Neural-network predictions

[ML-r2SCAN+rVV10] single-layer PbI2 contacted by Mo (100): unrelaxed work of separation = 2.6 J/m²
[ML-r2SCAN with HSE06 band edges] ordered BeTe0.5Se0.5 [No. 122], Al on the Be site, in the growth environment that most promotes this defect (remark: further charges may be stable): formation energy with Fermi level in mid gap = 0.6 eV